Surrogate-model predictions

thallium(10-10) on top of TbHg(110) | estimated r2SCAN+rVV10 | work of separation: 1.4 J/m²
Ni3Sn4(100) on top of LaNi2(100) | estimated r2SCAN+rVV10 | work of separation: 2.7 J/m²
titanium disilicide (010) [Cmcm] on top of BaMg2Bi2(0001) | estimated r2SCAN+rVV10 (remark: this method failed a lab check: work of separation) | work of separation: 1.5 J/m²
gallium phosphide (111)B on top of hexagonal boron nitride (0001) | estimated r2SCAN+rVV10 | work of separation: 0.4 J/m²
MnIr(110) on top of cuprous chromite (1-102) | estimated r2SCAN+rVV10 (remark: this method failed a lab check: work of separation) | work of separation: 2 J/m²
CoSn(10-10) on top of discandium carbide (01-11) | estimated r2SCAN+rVV10 | work of separation: 2.7 J/m²
BaPd(111) on top of hafnium monosilicide (110) | estimated r2SCAN+rVV10 | work of separation: 1.9 J/m²
barium trisulfide (100) on top of Mg3NF3(100) | estimated r2SCAN+rVV10 | work of separation: 0.4 J/m²